Estimated by a model fitted to DFT

estimated DFT (r2SCAN) run on GaAs (F-43m), Li migration by the vacancy mechanism, zinc-blende, on Ga's site, paired with a vacancy of Ga, charge -5 finished: migration barrier = 1.82 eV
estimated hybrid DFT (HSE06) run on hexagonal germanium dioxide, B-Mo pair (BGe–MoGe) (remark: shallow levels aren't counted) finished: ε(2+/1+) − Ev = 0.15 eV
ML-estimated hybrid DFT (HSE06) run on baddeleyite-type hafnium oxide, Li-O pair (Liᵢ–Oᵢ) finished: binding energy of the complex (Fermi level at the conduction band minimum, isolated defects minus complex) = 0.44 eV
estimated hybrid DFT (HSE06) run on 2H-MoS2 (P63/mmc), Zn on Mo's site next to interstitial H finished: binding energy of the complex (Zn_Mo¹⁻ + Hᵢ¹⁺ → (Zn_Mo–Hᵢ)⁰, isolated defects minus complex) = 1.07 eV
ML-hybrid DFT (HSE06) run on wurtzite AlN (P63mc), S on N's site next to Si on N's site finished: binding energy of the complex (S_N¹⁺ + Si_N⁰ → (S_N–Si_N)¹⁺, isolated defects minus complex) = 0.18 eV
estimated hybrid DFT (HSE06) run on InGaZnO4 (P2/m), Re on Zn's site next to interstitial H, an ordered alloy (remark: shallow levels aren't counted) finished: ε(3+/2+) − Ev = 2.22 eV
ML-predicted hybrid DFT (HSE06) run on beta-silicon nitride (P6₃/m, #176), Na-Zn pair (NaSi–ZnSi) finished: binding energy of the complex (Na_Si⁰ + Zn_Si¹⁻ → (Na_Si–Zn_Si)¹⁻, isolated defects minus complex) = 0.99 eV
ML-hybrid DFT (HSE06) run on zincblende Si₀.₅Ge₀.₅, Ge-site Ag adjacent to Si-site vanadium, modeled as an ordered alloy finished: binding energy of the complex (neutral defects, isolated defects minus complex) = 0.92 eV
ML-estimated hybrid DFT (HSE06) run on zincblende gallium phosphide (F4̄3m, #216), Fe-Fe pair (Feᵢ–Feᵢ) (remark: shallow levels aren't counted) finished: ε(1+/0) − Ev = 1.16 eV
ML-hybrid DFT (HSE06) run on wurtzite gallium nitride, Mn-Se pair (MnGa–SeN) (remark: shallow levels aren't counted) finished: Ec − ε(2+/1+) = 2.87 eV
ML-predicted hybrid DFT (HSE06) run on 4H-silicon carbide, interstitial Mg diffusion, q=0 finished: migration barrier = 2.32 eV
ML-hybrid DFT (HSE06) run on sinoite (disilicon dinitride oxide), Si-site Ba adjacent to vanadium at an interstitial site finished: binding energy of the complex (Fermi level at the valence band maximum, isolated defects minus complex) = 0.91 eV
ML-predicted hybrid DFT (HSE06) run on ZrSiO4 (I41/amd), Ta migration by the interstitial mechanism, zircon-type, charge +2 finished: migration barrier = 0.56 eV
ML-predicted hybrid DFT (HSE06) run on cubic Y2O3 (Ia-3), Ag on Y's site next to a vacancy of O finished: binding energy of the complex (Ag_Y¹⁻ + V_O²⁺ → (Ag_Y–V_O)¹⁺, isolated defects minus complex) = 1.62 eV
surrogate hybrid DFT (HSE06) run on alpha-quartz silica, Sc-Te pair (ScSi–TeO) finished: binding energy of the complex (Sc_Si⁰ + Te_O²⁺ → (Sc_Si–Te_O)²⁺, isolated defects minus complex) = 4.1 eV
ML-DFT (r2SCAN) run on ZrO2 (P42/nmc), Be migration by the interstitial mechanism, tetragonal, charge +2 finished: migration barrier = 1.13 eV